Rough figures, taken from calculations and perturbed at random

Calculations on a Mg_B-Va_B pair in boron nitride (BN) in F-43m with approximate HSE (remark: Mg_B–v_B(0) can rearrange into a lower defect; Mg_B–v_B can rearrange into a lower defect) yield a transition level above valence band (0/-1) of 1.65 eV.